Within ML-r2SCAN meta-GGA, HfPb [P63/mmc] is found to have a shear modulus μ of 33.7 GPa.

In3Si3Sn2Sb [P-1] was studied in ML-GGA-PBEsol, where its shear modulus μ equals 23.4 GPa.

Within ML-r²SCAN+rVV10, CsScNpS5 [#63] is found to have a shear modulus μ of 19.6 GPa.

BaCu4Ga6 [Cmmm] was studied in ML-r2SCAN meta-GGA, where its shear modulus μ equals 38.7 GPa.

Within ML-r2SCAN meta-GGA, Ga4Co6Ni5Ag2Pt3 [#51] is found to have a shear modulus μ of 68 GPa.

Within ML-r2SCAN meta-GGA, HfGe2O6 [#136] is found to have a shear modulus μ of 124 GPa.

Within ML-r2SCAN meta-GGA, CoZnSi [#216] is found to have a shear modulus μ of 41.6 GPa.

Sr7NdAl4Ta4O24 [#215] was studied in ML-r2SCAN meta-GGA, where its shear modulus μ equals 115 GPa.

Within ML-r2SCAN meta-GGA, ordered Ba0.5Sr0.5Ta2In2As2 [#166] is found to have a shear modulus μ of 34.8 GPa.

Within ML-r2SCAN meta-GGA, Nb3Mo8Ir4N10 [#10] is found to have a shear modulus μ of 189 GPa.

Within ML-r²SCAN+rVV10, Fr4Al2O [#107] is found to have a shear modulus μ of 5.0 GPa.

Within ML-r²SCAN+U, CaHfMn4Sn3O13 [#74] is found to have a shear modulus μ of 65 GPa.